Estimated by a model fitted to DFT

## hexagonal boron nitride, As-Li pair (AsB–LiB)
surrogate hybrid DFT (HSE06) results
complex binding energy for As_B⁺¹ + Li_B⁻² -> (As_B–Li_B)⁻¹ (energy cost of separating the pair): 2.29 eV

## baddeleyite (zirconia), Cl-Zn pair (ClO–ZnZr)
surrogate hybrid DFT (HSE06) results
complex binding energy for neutral pair from neutral constituents (energy cost of separating the pair): 5.33 eV

## β-Ga2O3 [C2/m], Be on Ga's site next to interstitial Fe
ML-estimated hybrid DFT (HSE06) results
complex binding energy for Be_Ga⁻¹ + Fe_i⁺² -> (Be_Ga–Fe_i)⁺¹ (energy cost of separating the pair): 1.69 eV

## molybdenite (molybdenum disulfide) [P6_3/mmc, No. 194], C-N pair (C_S–N_i)
ML-predicted hybrid DFT (HSE06) results
complex binding energy for C_S⁻¹ + N_i⁰ -> (C_S–N_i)⁻¹ (energy cost of separating the pair): 2.18 eV